Estimates for ideal, clean interfaces

With ML-r²SCAN+rVV10, we obtain for the orthorhombic Y4C5(100)/monoclinic TaSe3(10-1) interface a work of separation of 1.6 J/m². With ML-r²SCAN+rVV10, we obtain for the cubic LiZn(110)/orthorhombic RbO(001) interface (remark: this method failed a lab check: work of separation) a work of separation of 0.4 J/m². With ML-r²SCAN+rVV10, we obtain for the cubic LaPb3(110)/orthorhombic Ti9Se2(010) interface a work of separation of 1.6 J/m². With ML-r²SCAN+rVV10, we obtain for Pm-3m TbHg(100) on P-3m1 La2O3(01-11) (remark: this method failed a lab check: work of separation) a work of separation of 1.5 J/m².